Estimates, from a fitted model

For each compound: ML-estimated elastic modulus [GPa]; ML-estimated Debye temperature [K]; ML-estimated volume modulus [GPa]
Hf2GeSi | 214 356 152
Ru3Pt4Zn | 310 353 259
Sr5Cd5Si3Ge2 | 79 269 49.1
Ga5Cu4Pt | 135 314 122
Ni4W5O (P42/m, no. 84) | 310 355 311
Ta0.5194Ti0.38Nb0.0106V0.09C | 510 667 290
Hf0.92Nb0.08C0.97 | 450 558 246
TeC1.017Al0.012Cu0.003 | 29.8 180 19.8
Ti0.73Nb0.27C | 489 872 259
Ba0.92Ni4Sb7.2Sn4.8 | 112 266 83
TmCo0.04BNi3.96 | 212 418 179
Ag2Ga0.08Si0.92Te3 | 30.7 147 32.5
Sr9La2Sb8 | 56 214 39.2
Cr1.87Fe0.13GeC | 222 499 178
Ti3MnN2O4 | 229 596 202
Yb0.9Tm0.1O1.4H0.2 | 165 372 134
Ni4.7Rh1.3 | 225 424 197
Ca2WS5 | 51 269 40.1
GaC3N | 104 459 61
Nb0.9Ta0.1C0.87 | 439 677 282
NaKZnV2O7 | 51 345 38.3
Ta0.95Mn0.05C0.99 | 489 567 338
Ta0.9Se0.1O | 267 380 224
Ti6AsSiC4 | 311 681 173
Yb2Cu0.05Sn0.95Ge2 | 89 224 65